crystal & symmetry & functional & optical absorption coefficient for vertical transitions at a wavelength of 589 nm [per μm] \\
\hline
zinc calcium sulfide ZnCaS2 & R-3m & ML-r²SCAN+rVV10 shifted to the HSE06 gap & 0.0 \\
rubidium calcium cadmium iodide Rb2CaCdI6 & Fm-3m & ML-r²SCAN+rVV10 shifted to the HSE06 gap & 0.0 \\
Lu2CdK7B15O30 & R32 & ML-r²SCAN shifted to the HSE06 gap & 0.0 \\
lead manganese titanium oxide Pb16MnTi15O48 & Fm-3m & ML-r²SCAN shifted to the HSE06 gap & 0.1 \\
sodium tin fluoride Na3SnF7 & Cm & ML-r²SCAN+rVV10 shifted to the HSE06 gap & 0.0 \\
C20H10La2O18 & P-1 & ML-r²SCAN+rVV10 shifted to the HSE06 gap & 0.0 \\
La4Cu2O7 & C2/m & ML-r²SCAN shifted to the HSE06 gap & 0.0 \\
PbMnO2 & P21/m & ML-r²SCAN+U shifted to the HSE06 gap & 5.1 \\
Ta2Te2O11 & Pnma & ML-r²SCAN shifted to the HSE06 gap & 0.0 \\
Rh3Mn2Mg3Cs3Cl22 & P2_1 & ML-r²SCAN+rVV10 shifted to the HSE06 gap & 0.0 \\
C6H8ClCuSe2 & C2/c & ML-r²SCAN+rVV10 shifted to the HSE06 gap & 0.0 \\
rubidium titanium osmium oxide RbTiOsO6 & P312 & ML-r²SCAN+U shifted to the HSE06 gap & 5.4 \\
strontium manganese pyrophosphate & P2_1/c & ML-r²SCAN+U shifted to the HSE06 gap & 0.0 \\
francium calcium rhodium fluoride FrCa2RhF8 & Cmmm & ML-r²SCAN shifted to the HSE06 gap & 0.0 \\
barium strontium molybdenum nitride Ba9Sr3Mo8N24 & R3m & ML-r²SCAN shifted to the HSE06 gap & 0.0 \\
C14H7N4O12Tl & P-1 & ML-r²SCAN+rVV10 shifted to the HSE06 gap & 0.0 \\